Crystal  Symmetry  Theory  Plasma frequency [eV]
MgAg6Al2  P42/mnm  ML-r²SCAN  6.76
tetragonal Au$_5$Ca$_2$Sn  I4mm  ML-r²SCAN  4.43
tetragonal AuPd$_2$Pt  P4/mmm  ML-r²SCAN  6.25
rhombohedral Ag$_5$Al$_2$Ge  R3m  ML-r²SCAN  6.43